Surrogate-model predictions

When the Sc-on-Hf substitution and substitutional P on the Hf site side by side in m-HfO2 is calculated with estimated HSE06 (remark: shallow levels aren't counted), the energy of the +1/0 transition above the valence band top is 0.59 eV.